Estimated by a model fitted to DFT

* HfTe$_2$ (0001) on NaHoS$_2$ (10$\bar{1}$1): ML-predicted r²SCAN+rVV10 (remark: this method failed a lab check: work of separation) ideal work of separation 0.24 J/m²
* TiSe$_2$ (0001) on KDyS$_2$ (10$\bar{1}$4): ML-predicted r²SCAN+rVV10 (remark: this method failed a lab check: work of separation) ideal work of separation 0.32 J/m²